{"formula": "hexagonal barium cobalt ruthenium oxide Ba2CoRuO6", "sg": "No. 194", "xc": "ML-HSE", "electronic permittivity": 5.7}
{"formula": "Ra7SrSn8O24", "sg": "I4mm", "xc": "ML-HSE", "electronic permittivity": 4.1}
{"formula": "orthorhombic gallium chromium nitride Ga3CrN5", "sg": "No. 59", "xc": "ML-HSE", "electronic permittivity": 7.2}
{"formula": "tetragonal lanthanum tungsten oxide La2WO6", "sg": "No. 142", "xc": "ML-r2SCAN+U", "electronic permittivity": 4.1}
{"formula": "orthorhombic cadmium scandium tungsten oxide Cd3Sc2WO9", "sg": "No. 71", "xc": "ML-r²SCAN", "electronic permittivity": 5.0}
{"formula": "monoclinic thallium iron gold fluoride TlFe2AuF12", "sg": "No. 4", "xc": "ML-r2SCAN+U and HSE06", "electronic permittivity": 2.7}
{"formula": "monoclinic BaBe(AsO4)F", "sg": "No. 9", "xc": "ML-r²SCAN", "electronic permittivity": 2.8}
{"formula": "monoclinic SrCd(O2)2", "sg": "No. 12", "xc": "ML-r²SCAN", "electronic permittivity by r2SCAN": 3.4}
{"formula": "monoclinic Nd3Si2S8I", "sg": "No. 15", "xc": "ML-HSE", "electronic permittivity": 5.7}
{"formula": "orthorhombic magnesium bismuth arsenide Mg3BiAs", "sg": "No. 59", "xc": "ML-HSE", "electronic permittivity": 11}
{"formula": "tetragonal terbium niobium oxide TbNbO4", "sg": "No. 141", "xc": "ML-r²SCAN", "electronic permittivity": 3.8}
{"formula": "rhombohedral CaTi(SO4)3", "sg": "No. 161", "xc": "ML-r²SCAN", "electronic permittivity by r2SCAN": 3.0}
{"formula": "triclinic Be3Zn2Cd4Te6S3", "sg": "No. 2", "xc": "ML-HSE", "electronic permittivity": 6.6}
{"formula": "triclinic LiV(PO4)Cl", "sg": "No. 2", "xc": "ML-r2SCAN+U and HSE06", "electronic permittivity": 3.1}
{"formula": "monoclinic MgSiO3", "sg": "No. 15", "xc": "ML-r²SCAN", "electronic permittivity by r2SCAN": 2.7}
{"formula": "hexagonal cerium beryllium chromium sulfide Ce3BeCrS7", "sg": "No. 173", "xc": "ML-HSE", "electronic permittivity": 6.6}
{"formula": "orthorhombic yttrium titanium tantalum oxide YTiTaO6", "sg": "No. 33", "xc": "ML-r²SCAN", "electronic permittivity": 5.1}
{"formula": "Li4FeSbO6", "sg": "C2", "xc": "ML-r2SCAN+U and HSE06", "electronic permittivity": 3.6}
{"formula": "monoclinic nickel indium tin oxide NiIn2SnO6", "sg": "No. 12", "xc": "ML-r2SCAN+U and HSE06", "electronic permittivity": 4.2}
{"formula": "monoclinic calcium palladium fluoride CaPd2F8", "sg": "No. 12", "xc": "ML-r2SCAN and HSE06", "electronic permittivity": 2.9}
{"formula": "rhombohedral magnesium indium telluride MgIn2Te4", "sg": "No. 166", "xc": "ML-HSE", "electronic permittivity": 7.7}
{"formula": "InGaO3", "sg": "C2/m", "xc": "ML-r²SCAN", "electronic permittivity by r2SCAN": 3.9}
{"formula": "orthorhombic potassium praseodymium cadmium selenide KPrCdSe3", "sg": "No. 33", "xc": "ML-r²SCAN", "electronic permittivity by r2SCAN": 5.5}
{"formula": "tetragonal potassium copper vanadium oxide K2CuV2O7", "sg": "No. 113", "xc": "ML-HSE06, on the structure from r2SCAN+U", "electronic permittivity": 3.0}